Estimates, from a fitted model

For each compound: ML-estimated volume per atom [Å³]; ML-estimated coefficient of thermal conductivity [W/(m K)]; ML-estimated formation enthalpy [eV/atom]; ML-estimated modulus of elasticity [GPa]; ML-estimated Debye temperature [K]
Cs2SCl6: 29.6, 0.67, -1.2, 17.8, 149
Ho2Al4ZnO10: 10.51, 4.0, -3.5, 244, 600
Ag3B6ClO10: 11.10, 2.3, -2.1, 106, 436
Ge5O12: 11.97, 21, -1.8, 145, 508
BaZnSi4O10 [P4/ncc, tetragonal]: 14.25, 2.0, -3.1, 91, 435
SbF5: 15.06, 2.6, -2.3, 34.3, 234
SrNb2Gd2O9: 13.37, 1.4, -3.4, 163, 424
Tb8B4Br7: 23.6, 4.1, -1.5, 63, 218